Machine-learning estimates, not calculations

Q: What does ML-hybrid DFT (HSE06) give for a pair made of a Ca substitutional on Hf and a P substitutional on O (Ca(Hf)–P(O)) in monoclinic hafnium oxide (space group P2_1/c)?
A: The association energy (Ca(Hf)[-2] + P(O)[+1] → (Ca(Hf)–P(O))[-1], energy cost of separating the pair) is 1.03 eV.

Q: What does ML-hybrid DFT (HSE06) give for a pair made of antisite Si on the C sublattice and a Ni interstitial defect (Si(C)–Ni(i)) in 4H-silicon carbide (remark: shallow levels aren't counted)?
A: The (0/-1) thermodynamic transition level above the valence band edge is 3.09 eV.

Q: What does ML-predicted hybrid DFT (HSE06) give for a pair made of a Te substitutional on O and a Na interstitial defect (Te(O)–Na(i)) in monoclinic zirconia (space group P2_1/c)?
A: The association energy (Te(O)[0] + Na(i)[-1] → (Te(O)–Na(i))[-1], energy cost of separating the pair) is 0.7 eV.